Source of all values: a machine-learned model estimating the named method's output, not calculations or measurements. Some random noise has been added.

Our ML-estimated r2SCAN+rVV10 estimate of the relaxed work of separation (impurity left on the energetically preferred surface) for a film of Mg(0001) on HfO2(-111) (baddeleyite structure) with 5.7e14 atoms/cm² of F at the interface (remark: this method failed a lab check: a work of adhesion's change between two substrates) is 1.3 J/m².
For the interfacial work of separation (both surfaces relaxed, impurity retained by the one that binds it more strongly) of Ni(111) deposited over 0.57 ML of B on rhombohedral trifluoride-type AlF3(11-20) (remark: this method failed a lab check: a work of adhesion's change between two substrates), ML-estimated r2SCAN+rVV10 yields about 0.29 J/m2.
ML-estimated r2SCAN puts the relaxed separation energy per unit area for RuAl(110) bonded to β-gallia-type Al2O3(100) with H at a dose of 6.1e14 cm^-2 in between (remark: not checked against measurements) at 0.1 J/m².
Within ML-estimated r2SCAN, the relaxed separation work for Ir(111) on wurtzite-type GaN(10-10) with H impurities at 2.0e14 cm⁻² between them (remark: not checked against measurements) comes to about 1.33 J/m2.
Going by ML-estimated r2SCAN, the film-substrate work of separation (including relaxation, with the impurity remaining on the surface where it is more stable) for a layer of Pt(001) on a substrate of Hf-ended orthorhombic perovskite-type SrHfO3(010) with 1.2e15 atoms/cm² of Zr sandwiched between them (remark: not checked against measurements) should be about 1.60 J/m2.
Density functional theory with ML-estimated r2SCAN puts the impurity-modified work of separation for the Sb(0001)/Mo-ended SrMoO3(001) (cubic perovskite structure) interface with 8.8 atoms of N per square nanometre (remark: not checked against measurements) at 0.1 J/m2.
As for Sb(0001) deposited over 2.8 F atoms per square nanometre on MoO2(010) (tugarinovite structure) (remark: not checked against measurements), the relaxed separation work with ML-estimated r2SCAN comes out at about 0.2 J/m².
With exchange and correlation described by ML-estimated r2SCAN+rVV10, the relaxed work of separation for Bi(0001) on MoSi2(101) (molybdenum disilicide structure) with 4.6e14 atoms/cm² of C where the two meet (remark: this method has passed no lab check, and failed one on pairs that react) is about 0.7 J/m².
For the relaxed adhesion energy (work per area to split the interface, minimized over which surface keeps the impurity) of fluorite-type CeO2(111) coated with In(101), with P at 0.56 monolayer coverage at the boundary (remark: not checked against measurements), ML-estimated r2SCAN yields 0.7 J/m2.
Density functional theory with ML-estimated r2SCAN+rVV10 puts the relaxed interfacial work of separation for the Ni(111)/Bi2O3(-101) (bismite structure) interface with C at 8.3 atoms per nm² (remark: this method failed a lab check: a work of adhesion's change between two substrates) at about 0.9 J/m².
As for Zr-ended aluminium diboride-type ZrB2(0001) coated with Ru(0001), with H at a coverage of 1/4 ML at the boundary (remark: not checked against measurements), the separation energy per unit area (after relaxation, impurity kept on the side that minimizes the energy) with ML-estimated r2SCAN comes out at 3.7 J/m².
